Crystal  Space group  System  Functional  Remark  Result
Ba5Sc6O14  No. 36  -  ML-r2SCAN  -  predicted energy gap 3.98 eV
CaZrSiOxNy glass (Ca:Zr:Si = 43:39:18, O:N = 94:6)  -  -  ML-r2SCAN+rVV10  a learned potential made the glass  formation energy relative to the pure elements -3.29 eV atom⁻¹
K2PH7O3F6  No. 8  -  ML-r2SCAN  -  low-frequency dielectric constant 5.19
In7Ga2CuPt7Au7  No. 51  -  ML-HSE06  -  predicted energy gap 0.00 eV
Ga7S66Se27 glass  -  -  ML-r2SCAN+D3  a learned potential made the glass  energy of formation (E_form) -0.03 eV atom⁻¹
In4Sn4Bi  No. 139  Sn and In on each other's sites, charge: 0  ML-r2SCAN  -  antisite pair formation energy (nearby sites) 0.02 eV
Na2CeGaTe2S2  No. 8  -  ML-r2SCAN  -  predicted energy gap 0.70 eV
BaInF6  No. 13  -  ML-r2SCAN  -  heat of formation -2.97 eV atom⁻¹
Te0.5Si0.4As0.1 glass  -  -  ML-r2SCAN+D3  a learned potential made the glass  predicted band gap (tail states excluded) 1.33 eV
CaBiMnO5  No. 14  -  ML-r2SCAN+U  -  modulus of rigidity 27.1 GPa
SnTiTe3  No. 162  neutral Te vacancy defect (Vac_Te), under tellurium-rich conditions  ML-r2SCAN+rVV10  -  ΔEf 1.71 eV
LiPu2Cl6  P21/c  -  ML-r2SCAN+rVV10  -  predicted energy gap 0.00 eV
LuAuO3  No. 57  -  ML-r2SCAN  -  electronic dielectric constant 5.58
As26Ga17Sb7Te50 glass  -  -  ML-r2SCAN+D3  a learned potential made the glass  energy of formation (E_form) -0.07 eV atom⁻¹
P63/mmc ZrNi3(10-10) on Ibam Ba2ZnAs2(110), fit 2  -  -  ML-r2SCAN+rVV10 with HSE06 band edges  this method failed a lab check  n-SBH 0.39 eV
amorphous Hf84Fe16 oxide  -  -  ML-r2SCAN+rVV10  a learned potential made the glass  elastic modulus 142 GPa